Machine-learning estimates for real and hypothetical materials (not calculations):

ML-r²SCAN run on Te2AsPS2O (Cmc21) finished: electron polaron coupling constant α = 1.07
ML-HSE run on tetragonal Pd2In3AlTe2 (P-4m2) finished: below-bandgap Fresnel reflectance = 0.338
ML-r2SCAN+rVV10 and r2SCAN run on rhombohedral Ca3Ba5Po8 (R-3m) finished: polaron effective mass m_p* (holes) = 0.54 m_0
ML-r2SCAN+rVV10 run on Nb2Se (R3) finished: D(E_F) = 0.526 per eV per atom
ML-r2SCAN shifted to the HSE06 gap run on orthorhombic C13H12S2 (P21212) finished: predicted excess of the optical onset over the energy gap = 0.055 eV
ML-r2SCAN+rVV10 and r2SCAN run on triclinic In2ZnTe2S2 (P1) finished: hole Fröhlich coupling constant = 0.74
ML-r²SCAN run on tetragonal Ga4Ir4LaCa (P4/mmm) finished: unscreened Drude plasma frequency ħω_p = 4.04 eV
ML-r²SCAN run on monoclinic Ga3AuY (C2/c) finished: absorptive part of the interband relative permittivity at 1.25 eV = 36.0
ML-HSE run on tetragonal CrCuO4 (I41md) finished: below-bandgap Fresnel reflectance = 0.280
ML-r²SCAN run on hexagonal MnO3 (P6322) finished: ω_p,min = 1.14 eV
ML-r²SCAN run on monoclinic ZrCe2Ge6 (C2/m) finished: theoretical density = 7.01 g/cm^3
ML-r²SCAN run on rhombohedral Sr3VO8As (R3) finished: theoretical density = 4.33 g/cm^3
ML-r²SCAN run on rhombohedral Ga4NiCo2Ru (R-3m) finished: ω_p,min = 3.39 eV
ML-r²SCAN run on monoclinic SbWO4F (C2/m) finished: vibrational Helmholtz energy A_vib at 200 K = 44.3 meV per atom
ML-r2SCAN+U run on orthorhombic La4V2Mg (Pnma), (010) slab finished: E − E_VBM of occupied surface states = 0.167 eV
ML-r²SCAN run on orthorhombic SiP5Pt3 (Pbca) finished: predicted hydrostatic deformation potential of the gap (dE_g/dlnV) = -1.78 eV